Surrogate-model predictions

Formula	Method	Remark	Work of separation [J m-2]
P21/m Nb2Se3(10-1)/P-3m1 Ba3MgNb2O9(11-20) junction	estimated r2SCAN+rVV10	this method failed a lab check: work of separation	0.9
R-3m SrCN2(01-12) on R-3m CdCN2(11-20)	estimated r2SCAN+rVV10	-	1
Fm-3m PrH2(110)/Pnma YFeO3(001) junction	estimated r2SCAN+rVV10	this method failed a lab check: work of separation	2.3
Fm-3m Co2MnSi(110)/P63mc ZnO(11-20) junction	estimated r2SCAN+rVV10	this method failed a lab check: work of separation	1.6
P6/mmm YCu5(10-10)/P4/mmm BaNb4O6(001) junction	estimated r2SCAN+rVV10	-	2.1
P4/mmm TiAlN2(110) [rock salt (100)] on R-3m KDyS2(10-14)	estimated r2SCAN+rVV10	this method failed a lab check: work of separation	1
P63/mmc CuAlO2(11-20)/P63/mmc MgMoN2(0001) junction	estimated r2SCAN+rVV10	-	2
Pca21 HfO2(100)/R-3c InBO3(10-14) junction	estimated r2SCAN+rVV10	-	1.3
P-31m Ta2N(10-10) on R-3 CaSnO3(0001)	estimated r2SCAN+rVV10	this method failed a lab check: work of separation	1.4
Im-3m Na(100) on P63mc CdS(10-10)	estimated r2SCAN+rVV10	this method failed a lab check: work of separation	1
Fm-3m TiN(100)/I-4 ZnIn2Te4(001) junction	estimated r2SCAN+rVV10	this method failed a lab check: work of separation	1
Co(0001) on top of NaF(001)	estimated r2SCAN+rVV10	this method failed a lab check: a work of adhesion's change between two substrates	0.4
P4/nmm LaOF(100)/P63/mmc AgAlO2(10-10) junction	estimated r2SCAN+rVV10	-	0.8
Im-3m Na(110) on Im-3m W(100)	estimated r2SCAN+rVV10	-	1.3
Pnma NdGaO3(100)/R-3m RbTmO2(10-14) junction	estimated r2SCAN+rVV10	-	1.3
P4/nmm NdSF(001)/F-43m BeTe(100) junction	estimated r2SCAN+rVV10	-	1.1
P3221 SiO2(10-10)/Pnna SnWO4(010) junction	estimated r2SCAN+rVV10	-	1.8
Fd-3m LaNi2(110)/Pm-3m HoHg(110) junction	estimated r2SCAN+rVV10	-	2.6
Pnma Nb2C(100)/Pm-3m YB6(110) junction	estimated r2SCAN+rVV10	-	3.4
P63/mmc PdTe(10-10) on I-42m Cu2CdSiTe4(001)	estimated r2SCAN+rVV10	this method failed a lab check: work of separation	0.6
I4/mmm Mn2Au(110)/P6/mmm TaB2(10-11) junction	estimated r2SCAN+rVV10	-	2.9
Pnma BeAl2O4(100) on Pnma MgB4(001)	estimated r2SCAN+rVV10	-	2.8
R-3m SrZrN2(10-14)/Fd-3m Ge(110) junction	estimated r2SCAN+rVV10	-	1.1
R-3m CuRhO2(10-14)/Fm-3m KBr(110) junction	estimated r2SCAN+rVV10	-	0.5
Fd-3m LiGa(110)/P6422 TaSi2(0001) junction	estimated r2SCAN+rVV10	-	2
Pm-3m ZrRh3(110)/Ia-3 La2O3(110) junction	estimated r2SCAN+rVV10	this method failed a lab check: work of separation	2.3
P6/mmm AlB2(10-12)/Fm-3m NdS(100) junction	estimated r2SCAN+rVV10	-	1.7
Pnma NiGe(011)/P-3m1 NiTe2(0001) junction	estimated r2SCAN+rVV10	-	1
R-3m PdCoO2(01-12)/Fm-3m Ag(100) junction	estimated r2SCAN+rVV10	-	1.6
Cmcm ZrGe2(001)/P6/mmm YB2(11-20) junction	estimated r2SCAN+rVV10	-	2.2
P63/mmc Zn(0001)/Cmcm ZrTe5(021) junction	estimated r2SCAN+rVV10	-	0.5
P63/mmc Tm(10-11)/I41/amd YVO4(100) junction	estimated r2SCAN+rVV10	this method failed a lab check: work of separation	2.7